Predictions of a model fitted to DFT

We ran ML-r2SCAN + spin-orbit coupling on Rb2BeCl4 (P21/m) and found that its r2SCAN+SOC band gap is 6.26 eV.
When KLiSnS<sub>2</sub>O (C2) is calculated with ML-r2SCAN + spin-orbit coupling, the r2SCAN+SOC band gap is 2.82 eV.
We ran ML-r2SCAN + spin-orbit coupling on Ca<sub>3</sub>SiO<sub>5</sub> (R3m) and found that its r2SCAN+SOC band gap is 3.72 eV.
We ran ML-r2SCAN + spin-orbit coupling on Ge<sub>2</sub>SiS<sub>6</sub> (Fdd2) and found that its r2SCAN+SOC band gap is 2.76 eV.
When Na<sub>4</sub>ThSe<sub>4</sub>O<sub>16</sub> (I4<sub>1</sub>/a) is calculated with ML-r2SCAN + spin-orbit coupling, the r2SCAN+SOC band gap is 4.57 eV.
We ran ML-r2SCAN + spin-orbit coupling on Na12Be3HgP7 (R-3m) and found that its r2SCAN+SOC band gap is 0.42 eV.
When LiSO<sub>2</sub>Br (Pmmn) is calculated with ML-r2SCAN + spin-orbit coupling, the r2SCAN+SOC band gap is 2.06 eV.
When Ca<sub>3</sub>Te<sub>2</sub>O<sub>9</sub> (P6<sub>3</sub>/mmc) is calculated with ML-r2SCAN + spin-orbit coupling, the r2SCAN+SOC band gap is 3.01 eV.